palladium diphosphide [No. 62], (100) facet by ML-r2SCAN → surface energy 1.01 J/m²
Sc2MnSi2 [No. 12], (11-1) facet by ML-r2SCAN → surface energy 1.55 J/m²
LiGa2Te3I [No. 8], (010) facet by ML-r2SCAN+rVV10 → surface energy 0.39 J/m²
YSc3C3 [P213], (210) surface by ML-r2SCAN+rVV10 → surface energy 1.99 J/m²